Surrogate-model predictions for possibly hypothetical materials (not first-principles results):

Cd3Ba on amorphous SiO2 by ML-r²SCAN (remark: a learned potential made the glass) → unrelaxed interfacial separation energy per unit area 1.38 J m-2
Sr3Ta/a-ZrO2 stack by ML-r²SCAN (remark: a learned potential made the glass) → unrelaxed interfacial separation energy per unit area 3.17 J m-2
largely disordered Ir3La/a-Al2O3 stack, with 2 interfacial O atoms per nm² by ML-r²SCAN (remark: a learned potential made the glass) → unrelaxed interfacial separation energy per unit area 2.75 J m-2
BaOs/a-ZrO2 stack by ML-r²SCAN (remark: a learned potential made the glass) → unrelaxed interfacial separation energy per unit area 2.29 J m-2
Lu3Hf/a-Al2O3 stack by ML-r²SCAN (remark: a learned potential made the glass) → unrelaxed interfacial separation energy per unit area 4.26 J m-2
Fe3Ti/a-HfSiO4 stack by ML-r²SCAN (remark: a learned potential made the glass) → unrelaxed interfacial separation energy per unit area 2.19 J m-2
Fe3Ir on amorphous Al2O3 with 2 O/nm² between them by ML-r²SCAN (remark: a learned potential made the glass) → unrelaxed interfacial separation energy per unit area 2.05 J m-2
BaSc/a-Al2O3 stack by ML-r²SCAN (remark: a learned potential made the glass) → unrelaxed interfacial separation energy per unit area 2.62 J m-2
crystalline Ti3TaN4/a-Al2O3 stack, with 4.5 interfacial O atoms per nm² by ML-r²SCAN (remark: a learned potential made the glass) → unrelaxed interfacial separation energy per unit area 3.95 J m-2
largely disordered MoZr on amorphous ZrO2 by ML-r²SCAN (remark: a learned potential made the glass) → unrelaxed interfacial separation energy per unit area 4.18 J m-2
SbW/a-Al2O3 stack by ML-r²SCAN (remark: a learned potential made the glass) → unrelaxed interfacial separation energy per unit area 0.19 J m-2
Si3Lu on amorphous Al2O3 by ML-r²SCAN (remark: a learned potential made the glass) → unrelaxed interfacial separation energy per unit area 1.69 J m-2
Hf3Ru/a-Al2O3 stack by ML-r²SCAN (remark: a learned potential made the glass) → unrelaxed interfacial separation energy per unit area 3.48 J m-2
RuTi/a-ZrO2 stack by ML-r²SCAN (remark: a learned potential made the glass) → unrelaxed interfacial separation energy per unit area 3.49 J m-2
PtTl/a-ZrO2 stack by ML-r²SCAN (remark: a learned potential made the glass) → unrelaxed interfacial separation energy per unit area 0.34 J m-2
crystalline Pd3Sr on amorphous HfO2 with 2 O/nm² between them by ML-r²SCAN (remark: a learned potential made the glass) → unrelaxed interfacial separation energy per unit area 2.74 J m-2